ML-r²SCAN+rVV10 predicts that As₂SO₆(001) [P2₁2₁2] with a Pd(100) [Fm3̄m] overlayer has a potential step due to the interface dipole of 0.29 eV.
ML-r²SCAN+rVV10 predicts that P63/mcm Ti5Si3(10-10) on R-3c Al2O3(0001) has a potential step due to the interface dipole of 1.06 eV.
ML-r²SCAN+rVV10 gives Bi₁₂GeO₂₀(100) [I23] with a BaCu₂O₂(001) [I4₁/amd] overlayer a potential step due to the interface dipole of -0.78 eV.
ML-r²SCAN+rVV10 predicts that BiI₃(0001) [R3̄] with a LaOCl(001) [P4/nmm] overlayer has a potential step due to the interface dipole of 0.19 eV.
ML-r²SCAN+rVV10 gives I-42d CuGaS2(110) on Im-3 CoSb3(110) a potential step due to the interface dipole of 0.97 eV.
ML-r²SCAN+rVV10 gives I-42d CuInTe2(110) on R-3m CdCN2(01-12) a potential step due to the interface dipole of 0.49 eV.
ML-r²SCAN+rVV10 gives SrSe(100) [Fm3̄m] with a LuNbO₄(010) [C2/c] overlayer a potential step due to the interface dipole of 0.53 eV.
ML-r²SCAN+rVV10 gives MoS₂(0001) [R3m] with a LiAlSi(110) [F4̄3m] overlayer, fit 2 a potential step due to the interface dipole of -0.74 eV.
ML-r²SCAN+rVV10 predicts that HfZrO₄(001) [P2₁] [ferroelectric hafnia (100)] with a Nd(0001) [P6₃/mmc] overlayer has a potential step due to the interface dipole of -0.58 eV.
ML-r²SCAN+rVV10 predicts that C2/m Ni3Sn4(100) on P-3m1 CaZn2P2(0001) has a potential step due to the interface dipole of 0.01 eV.
ML-r²SCAN+rVV10 predicts that Fm-3m AgCl(100) on P-3c1 Mg4Nb2O9(0001), fit 2 has a potential step due to the interface dipole of 1.34 eV.
ML-r²SCAN+rVV10 predicts that GaSb(110) [F4̄3m] with a SrMg₂As₂(101̄1) [P3̄m1] overlayer has a potential step due to the interface dipole of -1.12 eV.
ML-r²SCAN+rVV10 predicts that CaGa₄O₇(201̄) [C2/c] with a Ba₃P₂O₈(0001) [R3̄m] overlayer has a potential step due to the interface dipole of -2.49 eV.
ML-r²SCAN+rVV10 predicts that MgCO₃(101̄4) [R3̄c] with a SrBi₂O₄(100) [C2/m] overlayer has a potential step due to the interface dipole of -0.89 eV.
ML-r²SCAN+rVV10 predicts that 4H SiC(11-20) on R-3m B6P(01-12) has a potential step due to the interface dipole of 0.12 eV.
ML-r²SCAN+rVV10 predicts that MoSe₂(0001) [P6₃/mmc] with a GdNbO₄(010) [C2/c] overlayer has a potential step due to the interface dipole of 0.08 eV.
ML-r²SCAN+rVV10 predicts that RuSe₂(100) [Pa3̄] with a PbSe(100) [Fm3̄m] overlayer, fit 2 has a potential step due to the interface dipole of -0.65 eV.
ML-r²SCAN+rVV10 gives TiO₂(100) [P4₂/mnm] with a ScPO₄(110) [I4₁/amd] overlayer a potential step due to the interface dipole of 0.13 eV.
ML-r²SCAN+rVV10 predicts that AlGaAs₂(100) [P4̄m2] [zincblende (110)] with a ZnSiAs₂(101) [I4̄2d] overlayer, fit 2 has a potential step due to the interface dipole of -0.10 eV.
ML-r²SCAN+rVV10 gives Bi₂Al₄O₉(100) [Pbam] with a Zn₂PN₃(100) [Cmc2₁] overlayer a potential step due to the interface dipole of 1.25 eV.
ML-r²SCAN+rVV10 predicts that I-42m Cu2ZnSiTe4(001) on R-3m GaGeTe(0001) has a potential step due to the interface dipole of 0.47 eV.
ML-r²SCAN+rVV10 gives P21/m NbSe3(10-1) on P42/mnm TiO2(110) a potential step due to the interface dipole of -0.28 eV.
ML-r²SCAN+rVV10 gives Cmce Ga(001) on Fm-3m Ba2MgWO6(110) a potential step due to the interface dipole of 0.97 eV.
ML-r²SCAN+rVV10 predicts that ZrGeTe₄(010) [Cmc2₁] with a HfW₂(110) [Fd3̄m] overlayer has a potential step due to the interface dipole of -0.31 eV.